Machine-learning estimates for real and hypothetical materials (not calculations):

With ML-r2SCAN with HSE06 band edges, we obtain for HfMo2 on Si(110) (remark: this method failed a lab check) a Schottky barrier Φ_n of 0.36 eV.
Calculations on Na in Pd at 450 K with ML-DFT-r2SCAN yield a Gibbs energy of GB segregation of -0.28 eV.
With ML-r2SCAN+rVV10, we obtain for melt-quenched amorphous AlAsSbTe (atomic ratio Al:As:Sb:Te = 19:14:7:60) (remark: a learned potential made the glass) a modulus of elasticity in tension of 22.8 GPa.
With ML-r2SCAN+rVV10 with HSE06 band edges, we obtain for BaSnO3(110) with a RuAl2(111) overlayer a ΔE_v (RuAl2 relative to BaSnO3) of 3.49 eV.
Calculations on the (130) face of orthorhombic Cu3La2Zr4 [Cmce] with ML-DFT-r2SCAN yield a work function Φ of 3.26 eV.
Calculations on triclinic CaH34C10N12O8 [P-1] with ML-DFT-HSE06 yield a predicted energy gap of 6.05 eV.
Calculations on Na(110)/wolframite-structured MgWO4(010) with ML-r2SCAN+rVV10 (remark: this method failed a lab check) yield a work of separation of 0.57 J m⁻².
Calculations on cubic SiSr3 [Pm-3m] with ML-DFT-r2SCAN yield a ΔE_f of -0.22 eV/atom.